Crystal	Theory	Remark	Work of adhesion Wad for rigid separation [J/m²]
WSi3/a-ZrO2 stack, with 4.5 interfacial O atoms per nm²	ML-r2SCAN	a learned potential made the glass	3.0
WPt on amorphous HfO2	ML-r2SCAN	a learned potential made the glass	2.4
Fe3Ta/a-ZrO2 stack	ML-r2SCAN	a learned potential made the glass	3.0
Sb3Si/a-HfO2 stack	ML-r2SCAN	a learned potential made the glass	0.5
Ag3Pt/a-HfSiO4 stack	ML-r2SCAN	a learned potential made the glass	0.4
MnMg/a-SiO2 stack	ML-r2SCAN	a learned potential made the glass	1.1
RuY/a-HfO2 stack	ML-r2SCAN	a learned potential made the glass	3.2
Ni3Os/a-Al2O3 stack	ML-r2SCAN	a learned potential made the glass	1.6